Surrogate-model predictions

{"compound": "alpha-alumina", "space_group": "R-3c, No. 167", "system": "hydrogen–arsenic complex (H(i)–As(Al))", "method": "estimated DFT-HSE06", "binding energy E_b (> 0 is attractive) for E_F at midgap [eV]": 0.75}
{"compound": "cubic carbon (C)", "space_group": "Fd-3m, No. 227", "system": "tellurium–nitrogen complex (Te(C)–N(C))", "method": "ML-estimated DFT-HSE06", "binding energy E_b (> 0 is attractive) for N(C)^{+1} + Te(C)^{+1} → (N(C)-Te(C))^{+2} [eV]": 0.83}
{"compound": "wurtzite aluminum nitride", "space_group": "P63mc, No. 186", "system": "vanadium in an interstitial position neighboring phosphorus incorporated on the aluminum sublattice", "method": "ML-estimated DFT-HSE06", "binding energy E_b (> 0 is attractive) for neutral pair from neutral constituents [eV]": 2.26}
{"compound": "diamond cubic Si", "space_group": "Fd-3m", "system": "Ag on Si's site next to Zn on Si's site", "method": "ML-predicted DFT-HSE06", "binding energy E_b (> 0 is attractive) for E_F at the CBM [eV]": 0.8}
{"compound": "2H-tungsten disulfide", "space_group": "P63/mmc, No. 194", "system": "sodium–molybdenum complex (Na(W)–Mo(W))", "method": "ML-estimated DFT-HSE06", "binding energy E_b (> 0 is attractive) for Mo(W)^{0} + Na(W)^{-2} → (Mo(W)-Na(W))^{-2} [eV]": 0.03}
{"compound": "baddeleyite-type hafnium oxide", "system": "oxygen–sodium complex (O(i)–Na(Hf))", "method": "estimated DFT-HSE06", "binding energy E_b (> 0 is attractive) for neutral pair from neutral constituents [eV]": 1.84}
{"compound": "cubic Y2O3", "space_group": "Ia-3", "system": "Cd on Y's site next to Ta on Y's site", "method": "ML-predicted DFT-HSE06", "binding energy E_b (> 0 is attractive) for Cd(Y)^{+1} + Ta(Y)^{+2} → (Cd(Y)-Ta(Y))^{+3} [eV]": -0.01}
{"compound": "alpha-quartz silica", "space_group": "P3221, No. 154", "system": "tellurium–boron complex (Te(O)–B(Si))", "method": "surrogate DFT-HSE06", "binding energy E_b (> 0 is attractive) for B(Si)^{0} + Te(O)^{0} → (B(Si)-Te(O))^{0} [eV]": 3.08}
{"compound": "zinc-blende indium phosphide", "space_group": "F-43m, No. 216", "system": "silicon–gallium complex (Si(P)–Ga(P))", "method": "ML-DFT-HSE06", "binding energy E_b (> 0 is attractive) for E_F at the CBM [eV]": -0.38}
{"compound": "monoclinic ordered Hf0.5Zr0.5O2", "space_group": "Pc, No. 7", "system": "vacancy–copper complex (Va(Zr)–Cu(Zr)), compositionally ordered alloy", "method": "surrogate DFT-HSE06", "binding energy E_b (> 0 is attractive) for E_F at the CBM [eV]": -1.08}
{"compound": "bixbyite indium oxide", "system": "titanium–molybdenum complex (Ti(In)–Mo(In))", "method": "surrogate DFT-HSE06", "binding energy E_b (> 0 is attractive) for E_F at midgap [eV]": -0.76}
{"compound": "4H-SiC", "space_group": "P63mc", "system": "Sc on Si's site next to interstitial Na", "method": "ML-DFT-HSE06", "binding energy E_b (> 0 is attractive) for neutral pair from neutral constituents [eV]": 3.47}
{"compound": "cubic magnesium oxide (MgO)", "space_group": "Fm-3m, No. 225", "system": "vacancy–calcium complex (Va(Mg)–Ca(Mg))", "method": "ML-estimated DFT-HSE06", "binding energy E_b (> 0 is attractive) for Ca(Mg)^{0} + Va(Mg)^{+1} → (Ca(Mg)-Va(Mg))^{+1} [eV]": 0.68}
{"compound": "wurtzite GaN", "space_group": "P63mc", "system": "Cd on Ga's site next to W on Ga's site", "method": "ML-DFT-HSE06", "binding energy E_b (> 0 is attractive) for Cd(Ga)^{-1} + W(Ga)^{+3} → (Cd(Ga)-W(Ga))^{+2} [eV]": 1.47}
{"compound": "BN", "space_group": "F-43m", "system": "Zr on B's site next to Zr on B's site", "method": "ML-DFT-HSE06", "binding energy E_b (> 0 is attractive) for Zr(B)^{-1} + Zr(B)^{0} → (Zr(B)-Zr(B))^{-1} [eV]": 1.92}
{"compound": "cubic zinc telluride", "system": "iodine–fluorine complex (I(Te)–F(Te))", "method": "ML-predicted DFT-HSE06", "binding energy E_b (> 0 is attractive) for F(Te)^{+1} + I(Te)^{+1} → (F(Te)-I(Te))^{+2} [eV]": 0}